crystal & space group & system & theory & remark & result \\
\hline
interface between ZrNi$_{2}$Si$_{2}$ and InGaP$_{2}$(001) & - & - & ML-r²SCAN with HSE06 band edges & this method failed a lab check & n-type Schottky barrier height 0.85 eV \\
junction between AlAs$_{0.1875}$P$_{0.625}$Sb$_{0.1875}$ and In$_{x}$Al$_{1-x}$P (x = 0.25), pseudomorphic on Al$_{0.25}$Ga$_{0.75}$P(001) & - & - & ML-HSE06 with spin–orbit coupling & this method failed a lab check & conduction band lineup (second layer measured from the first layer) 0.15 eV \\
ZnCuS$_{2}$ & Pna2$_{1}$ & (110) face & ML-r²SCAN & - & surface energy σ 0.51 J/m² \\
HfZr2Al4C6 & R-3m & neutral Zr vacancy, Zr-rich & ML-r²SCAN & - & E$_{form}$ 8.20 eV \\
HNa2P3O9 & P-1 & N on O's site, in the growth that favours it most & ML-r²SCAN with HSE06 band edges & further charges may be stable & defect formation energy at mid-gap 1.94 eV \\
Se & P3121 & interstitial Cu & ML-r²SCAN+rVV10 with HSE06 band edges & further charges may be stable & ε(+/0) − E$_{v}$ 0.90 eV \\
Nb2OsSb3 & P-4m2 & (110) surface & ML-r²SCAN & - & surface energy σ 1.09 J/m² \\
Cs2RbCaCdF7 & I4/mmm & - & ML-r²SCAN & without LO-TO splitting & highest phonon wavenumber at q = 0 (without LO–TO splitting) 456 1/cm \\
CsPo$_{2}$CuS$_{4}$ & Cmc2$_{1}$ & - & ML-r²SCAN+rVV10 & - & shear modulus of elasticity 15.0 GPa \\
VFe$_{3}$C & P4/mmm & - & ML-r²SCAN & without LO-TO splitting & highest phonon wavenumber at q = 0 (without LO–TO splitting) 738 1/cm \\
Ru$_{3}$IrMgGe$_{3}$ & R3 & (10$\bar{1}$0) face & ML-r²SCAN & - & surface energy σ 1.85 J/m² \\
Mg2SnO4 & P4122 & - & ML-r²SCAN & - & ε$_{elec}$ from r2SCAN 3.24 \\
PbI$_{2}$(0001) [P6$_{3}$mc] [4H polytype] deposited on PtTe(0001) [R$\bar{3}$m] & - & - & ML-r²SCAN+rVV10 & this method failed a lab check & interface separation energy 0.26 J/m² \\
AgMg$_{2}$AlTe$_{4}$ & I$\bar{4}$2m & neutral missing Mg atom, Mg-rich & ML-r²SCAN+rVV10 & - & E$_{form}$ 3.92 eV \\
film of Re(0001) on Si$_{2}$N$_{2}$O(010) (sinoite structure) & - & - & ML-r²SCAN+rVV10 with HSE06 band edges & - & n-type Schottky barrier height 4.10 eV \\
amorphous La43Si40Mg17 oxide & - & - & ML-r²SCAN & a learned potential made the glass & energy of formation per atom -3.33 eV per atom \\